Example 2.3. SrNd4O7 has an ML-estimated heat of formation of -3.65 eV/atom.
Example 2.3. KAlH2CO5 has an ML-estimated heat of formation of -2.05 eV/atom.